Estimates, from a fitted model

ML-estimated lattice parameter a [Å]:
tetragonal Rb2Zn6S7 (P42nm, No. 102) = 9.11
hexagonal LuMg3 (P63/mmc, No. 194) = 7.12
tetragonal Pb2Li (I4/mcm, No. 140) = 5.516
hexagonal AlS (aluminium monosulfide) (P63/mmc, No. 194) = 3.552
ZnNiGe (P4/nmm) = 4.004
tetragonal ZrNF (zirconium nitride fluoride) (P4/nmm, No. 129) = 3.977
tetragonal NaVO (I4/mmm, No. 139) = 3.463
trigonal CsRb2ScP2O8 (P-3m1, No. 164) = 5.641
cubic Mn0.84Zn0.16Co2O4 (Fd-3m, No. 227) = 8.52
tetragonal Ba2SnTe2S2 (I4/mmm, No. 139) = 7.56
hexagonal BaPt3Si2 (P6/mmm, No. 191) = 6.64
Dy4HgAu (F-43m) = 11.22
cubic P2RuO7 (Pa-3, No. 205) = 7.72
cubic Rb3SbSe4 (I-43m, No. 217) = 9.33
K8SiO6 (P63cm) = 9.09
rhombohedral TiZnF6 (R-3, No. 148) = 5.129
Y0.2LaSr2.7RuO7.31 (R-3m) = 6.153
CoNi2Pb2Se2 (R-3m) = 5.512
trigonal Cs3PrSb2 (P-3m1, No. 164) = 6.74
cubic Al0.3V0.6348Zn0.0552Cr2.01 (Fd-3m, No. 227) = 7.84
hexagonal ScPt0.5Cu0.5Al (P63/mmc, No. 194) = 6.54
trigonal TlZnAs3S6 (P31c, No. 159) = 9.06
rhombohedral Ge2As2S4Se (R-3m, No. 166) = 5.034
rhombohedral Pr3GeS2N3 (R-3, No. 148) = 8.49